Estimates for ideal, clean interfaces

| Formula | Method | Remark | Result |
|---|---|---|---|
| scheelite-type ZrGeO4(001)/cubic Ca3SnO(100) interface | estimated r2SCAN+rVV10 | - | work of interfacial separation 1.36 J/m2 |
| Pm-3m Ti3AlC(100) on P21/m Ir4Si5(001) | estimated r2SCAN+rVV10 | - | work of interfacial separation 3.55 J/m2 |
| R-3m CuGaO2(01-12) on I-42m Cu2CdGeTe4(001) | estimated r2SCAN+rVV10 | - | work of interfacial separation 0.66 J/m2 |
| Pm-3m HoTl(100) on Im-3m Na(100) | estimated r2SCAN+rVV10 | - | work of interfacial separation 1.08 J/m2 |
| cubic LiZn(100)/rocksaline MgMoN2(10-12) interface | estimated r2SCAN+rVV10 | this method failed a lab check: work of separation | work of interfacial separation 2.23 J/m2 |
| Fd-3m HfMo2(110) on F-43m ErAuSn(110) | estimated r2SCAN+rVV10 | this method failed a lab check: work of separation | work of interfacial separation 3.24 J/m2 |
| Fm-3m Au(110) on P63/mcm Y5Si3(10-10) | estimated r2SCAN+rVV10 | - | work of interfacial separation 3.51 J/m2 |
| Ir(111) bonded to CrB-type VB(101) | estimated r2SCAN+rVV10 | this method has passed no lab check, and failed one on pairs that react | work of separation (WoS) 4.65 J/m2 |
| I4/mmm Ba2SnO4(001) on R3m InSe(0001) | estimated r2SCAN+rVV10 | - | work of interfacial separation 0.31 J/m2 |
| P4/mmm PdHg(110) on P21/c NdCuS2(001) | estimated r2SCAN+rVV10 | this method failed a lab check: work of separation | work of interfacial separation 0.98 J/m2 |
| cubic MgAu(100)/orthorhombic TiSi(210) interface | estimated r2SCAN+rVV10 | - | work of interfacial separation 2.11 J/m2 |
| tetragonal CrO2(100)/tetragonal NiF2(101) interface | estimated r2SCAN+rVV10 | this method failed a lab check: work of separation | work of interfacial separation 1.5 J/m2 |
| Cmcm BaPd(111) on P63/mmc Lu(10-10) | estimated r2SCAN+rVV10 | - | work of interfacial separation 1.97 J/m2 |
| orthorhombic Ru5Si3(010)/orthorhombic Ta3N5(001) interface | estimated r2SCAN+rVV10 | this method failed a lab check: work of separation | work of interfacial separation 2.71 J/m2 |
| hexagonal ZrB2(10-11)/face-centered cubic Ag(110) interface | estimated r2SCAN+rVV10 | - | work of interfacial separation 2.2 J/m2 |
| Ba(110) on NiGe(011) (MnP structure) | estimated r2SCAN+rVV10 | this method has passed no lab check, and failed one on pairs that react | work of separation (WoS) 2.09 J/m2 |
| cubic Fe4N(111)/α-Mg3Sb2(0001) interface | estimated r2SCAN+rVV10 | this method failed a lab check: work of separation | work of interfacial separation 1.92 J/m2 |
| CuPd(110) on LiAlO2(100) (γ-LiAlO2 structure) | estimated r2SCAN+rVV10 | this method failed a lab check: a work of adhesion's change between two substrates | work of separation (WoS) 0.76 J/m2 |
| Zn(0001) on ZrC(110) (rock salt structure) | estimated r2SCAN+rVV10 | this method has passed no lab check, and failed one on pairs that react | work of separation (WoS) 2.94 J/m2 |
| CuZn(110) bonded to orthorhombic perovskite-type LaScO3(001) | estimated r2SCAN+rVV10 | this method failed a lab check: a work of adhesion's change between two substrates | work of separation (WoS) 1.05 J/m2 |
| fcc Cu(111)/cubic Li3Sb(111) interface | estimated r2SCAN+rVV10 | this method failed a lab check: work of separation | work of interfacial separation 1.22 J/m2 |
| tetragonal Nb5Si3(110)/hexagonal Ti(0001) interface | estimated r2SCAN+rVV10 | - | work of interfacial separation 4.88 J/m2 |
| NaTl-type LiGa(111)/hexagonal Na3As(0001) interface | estimated r2SCAN+rVV10 | this method failed a lab check: work of separation | work of interfacial separation 0.68 J/m2 |
| orthorhombic Gd3NbO7(100)/cubic Cs2PtCl6(100) interface | estimated r2SCAN+rVV10 | - | work of interfacial separation 1.06 J/m2 |
| orthorhombic Ag3Sn(100)/C15 PrMg2(111) interface | estimated r2SCAN+rVV10 | - | work of interfacial separation 1.97 J/m2 |
| P63/mmc TiSe(10-10) on Fddd RuAl2(111) | estimated r2SCAN+rVV10 | this method failed a lab check: work of separation | work of interfacial separation 1.31 J/m2 |
| orthorhombic Ru2Si(001)/TiSi2(021) (Cmcm) interface | estimated r2SCAN+rVV10 | - | work of interfacial separation 4.23 J/m2 |
| orthorhombic Ti3B4(001)/cubic ZnGa2O4(111) interface | estimated r2SCAN+rVV10 | this method failed a lab check: work of separation | work of interfacial separation 3.11 J/m2 |
| hexagonal Cd(0001)/hexagonal Co(10-11) interface | estimated r2SCAN+rVV10 | - | work of interfacial separation 2.18 J/m2 |
| fluorite-type DyH2(110)/cubic Y2O3(110) interface | estimated r2SCAN+rVV10 | this method failed a lab check: work of separation | work of interfacial separation 1.81 J/m2 |
| P63/mmc Cd(0001) on P-3m1 Co2AlSi2(0001) | estimated r2SCAN+rVV10 | - | work of interfacial separation 1.34 J/m2 |
| Fm-3m ScSb(100) on Pbcm TlF(100) | estimated r2SCAN+rVV10 | this method failed a lab check: work of separation | work of interfacial separation 0.36 J/m2 |